BaGeP2 (space group I-42d, No. 122) by ML-r2SCAN meta-GGA -> electron effective mass in the ab plane 0.43 mₑ
Ba5Lu8Co4O21 (space group I4/m) by ML-r2SCAN+U -> electron effective mass in the ab plane 6.1 mₑ
Tl3Tc2OCl10 (space group I4/mmm, No. 139) by ML-r2SCAN+rVV10 -> electron effective mass in the ab plane 11.1 mₑ
SrTeF6 (space group R-3, No. 148) by ML-r2SCAN meta-GGA -> electron effective mass in the ab plane 1.84 mₑ
LaFAt2 (space group P63/mmc, No. 194) by ML-r2SCAN+rVV10 -> electron effective mass in the ab plane 2.14 mₑ
Li2K2OCl2 (space group I4/mmm, No. 139) by ML-r2SCAN+rVV10 -> electron effective mass in the ab plane 0.50 mₑ
Ra2PbThO6 (space group R-3, No. 148) by ML-r2SCAN meta-GGA -> electron effective mass in the ab plane 0.54 mₑ
CsCeTeSe (space group P-4m2, No. 115) by ML-r2SCAN+rVV10 -> electron effective mass in the ab plane 12.9 mₑ
LaGdO2Te (space group I4mm, No. 107) by ML-r2SCAN meta-GGA -> electron effective mass in the ab plane 3.7 mₑ
CaInCl3 (space group R3m, No. 160) by ML-r2SCAN meta-GGA -> electron effective mass in the ab plane 0.75 mₑ
SrCaPBr (space group R3m, No. 160) by ML-r2SCAN+rVV10 -> electron effective mass in the ab plane 0.49 mₑ
Ac2RuO5 (space group I4/m, No. 87) by ML-r2SCAN meta-GGA -> electron effective mass in the ab plane 9.7 mₑ